Predictions of a model fitted to DFT for possibly hypothetical materials (not first-principles results).

Tl(0001) on PbF2(111) (fluorite structure)
functional: ML-r2SCAN+rVV10 with HSE06 band edges
electron Schottky barrier: 1.72 eV

interface between CuPd(110) and corundum-structured In₂O₃(0001)
functional: ML-r2SCAN+rVV10 with HSE06 band edges
electron Schottky barrier: 0.15 eV

Mo(110) on La-ended La2SiO5(010) (X1 oxyorthosilicate structure)
functional: ML-r2SCAN+rVV10 with HSE06 band edges
electron Schottky barrier: 1.98 eV

interface between CuPd(110) and CaTiO₃(100)
functional: ML-r2SCAN+rVV10 with HSE06 band edges
electron Schottky barrier: 0.45 eV

interface between Rh(001) and AlPO₄(10−12)
functional: ML-r2SCAN+rVV10 with HSE06 band edges
electron Schottky barrier: 3.21 eV

interface between Sn(100) and SnO₂(110)
functional: ML-r2SCAN+rVV10 with HSE06 band edges
electron Schottky barrier: -0.42 eV

Cu3Au(111) on LiF(110) (rock salt structure)
functional: ML-r2SCAN+rVV10 with HSE06 band edges
electron Schottky barrier: 6.16 eV

interface between K(110) and corundum-structured Al₂O₃(0001)
functional: ML-r2SCAN+rVV10 with HSE06 band edges
electron Schottky barrier: 2.90 eV

interface between Rh(111) and B₂O₃(01−11)
functional: ML-r2SCAN+rVV10 with HSE06 band edges
electron Schottky barrier: 3.61 eV

interface between Ag(001) and K-terminated KMgF₃(001)
functional: ML-r2SCAN+rVV10 with HSE06 band edges
electron Schottky barrier: 5.30 eV

interface between TiAl(101) and WO₃(001)
functional: ML-r2SCAN+rVV10 with HSE06 band edges
electron Schottky barrier: -0.02 eV

CoAl(110) on ZnTiO3(10−14) (ilmenite structure)
functional: ML-r2SCAN+rVV10 with HSE06 band edges
electron Schottky barrier: 1.24 eV